interface between YGa and Ga<sub>2</sub>AsP(001)
functional: ML-r2SCAN with HSE06 band edges
remark: this method failed a lab check
barrier height Φ<sub>Bn</sub>: 0.80 eV